Machine-learning estimates, not calculations

crystal & symmetry & system & theory & remark & result \\
\hline
monoclinic zirconia & P2$_{1}$/c & (Al$_{\mathrm{Zr}}$ + Mn$_{\mathrm{i}}$) complex & ML-predicted HSE06 & - & binding energy E$_{b}$ (neutral defects, isolated defects minus complex) 3.68 eV \\
monoclinic hafnium oxide & P2$_{1}$/c & (N$_{\mathrm{O}}$ + Na$_{\mathrm{i}}$) complex & ML-predicted HSE06 & shallow levels aren't counted & (3+/0) transition level above the valence band 1.46 eV \\
4H-silicon carbide & P6$_{3}$mc & interstitial tungsten diffusion, q = +2 & ML-predicted r²SCAN & - & migration barrier 2.68 eV \\
wurtzite AlN & P63mc & S on N's site next to interstitial C & ML-estimated HSE06 & - & binding energy E$_{b}$ (S$_{\mathrm{N}}$ (q = +1) + C$_{\mathrm{i}}$ (q = -1) ⇌ (S$_{\mathrm{N}}$-C$_{\mathrm{i}}$) (q = 0), isolated defects minus complex) 0.98 eV \\
α-Al2O3 & R-3c & Fe on Al's site next to interstitial F & ML-HSE06 & shallow levels aren't counted & (2-/3-) triple acceptor level above the valence band 7.91 eV \\
c-silicon & - & (Au$_{\mathrm{Si}}$ + Ni$_{\mathrm{i}}$) complex & estimated HSE06 & - & binding energy E$_{b}$ (Au$_{\mathrm{Si}}$ (q = -1) + Ni$_{\mathrm{i}}$ (q = 0) ⇌ (Au$_{\mathrm{Si}}$-Ni$_{\mathrm{i}}$) (q = -1), isolated defects minus complex) 0.71 eV \\
c-BN & - & pair made of a Zn-on-B substitution and a Be-on-B substitution & surrogate HSE06 & - & binding energy E$_{b}$ (Be$_{\mathrm{B}}$ (q = -1) + Zn$_{\mathrm{B}}$ (q = +1) ⇌ (Be$_{\mathrm{B}}$-Zn$_{\mathrm{B}}$) (q = 0), isolated defects minus complex) 0.88 eV \\